Ir<sub>10</sub>CuIn<sub>4</sub>Pu<sub>14</sub> in P6<sub>3</sub>mc, (10-10) surface plane by ML-r2SCAN -> work function Φ 3.1 eV
La<sub>0.5</sub>Bi<sub>0.5</sub>LuO<sub>3</sub>/PbTiO<sub>3</sub> interface, (001) orientation, at the in-plane lattice constant of LaGaO<sub>3</sub> by an ML model of a dielectric-dependent hybrid with spin–orbit coupling (remark: this method failed a lab check) -> valence-band edge of the first layer above that of the second layer 0.0 eV
PbHf<sub>0.75</sub>Sn<sub>0.25</sub>O<sub>3</sub>/PbSnO<sub>3</sub> interface, (001) orientation, at the in-plane lattice constant of LaSc<sub>0.25</sub>In<sub>0.75</sub>O<sub>3</sub> by an ML model of a dielectric-dependent hybrid with spin–orbit coupling (remark: this method failed a lab check) -> valence-band edge of the first layer above that of the second layer 0.2 eV
ZnCo in R-3m, (10-17) surface plane by ML-r2SCAN+D4 -> surface energy per unit area 1.8 J/m²
Zn0.875Cd0.125Se/Zn0.25Mg0.75S0.375Se0.625 on MgS0.6875Se0.3125(110) by ML-HSE06 with spin–orbit coupling (remark: this method failed a lab check) -> conduction-band edge of the second layer above that of the first layer 0.5 eV
cubic Si(100) covered by cubic YbPd(110) by ML-r2SCAN+rVV10 (remark: this method failed a lab check) -> interface separation energy 2.5 J/m²
melt-quenched amorphous SnTeS (atomic ratio Sn:Te:S = 7:88:5) by ML-r2SCAN+rVV10 (remark: a learned potential made the glass) -> energy of formation ΔE<sub>f</sub> 0.1 eV atom⁻¹
FeTa<sub>3</sub>N in Cmcm, (001) surface plane by ML-RPBE -> H adsorption energy (RPBE) -0.9 eV
Ti<sub>2</sub>ON in R-3m, (0001) surface plane by ML-RPBE -> adsorption energy of OOH calculated with the RPBE functional 2.2 eV
HfLi<sub>2</sub>F<sub>6</sub> in P-62m by ML-r2SCAN -> electronic part of the relative permittivity (ε<sub>el</sub>) 2.3
Ho<sub>3</sub>La in Im-3m, (110) surface plane by ML-r2SCAN -> work function Φ 3.1 eV
RhNiTi in Cmcm by ML-r2SCAN -> bulk modulus B<sub>0</sub> 210 GPa
MoCuSr<sub>2</sub>H<sub>4</sub>O<sub>8</sub> in I4<sub>1</sub>/a by ML-r2SCAN -> effective mass of holes 18 mₑ
Rb5LiO2Te in P4/mmm, one lithium and one rubidium atom with their lattice sites swapped, charge: 0 by ML-r2SCAN -> antisite pair formation energy (nearby sites) 1.4 eV
Rh<sub>3</sub>Pd<sub>3</sub>Mg<sub>4</sub>Y<sub>2</sub> in Pmmm by ML-r2SCAN -> formation energy -0.7 eV atom⁻¹
NbFePbBaO<sub>6</sub> in Aem2 by ML-r2SCAN+U -> formation energy -2.5 eV atom⁻¹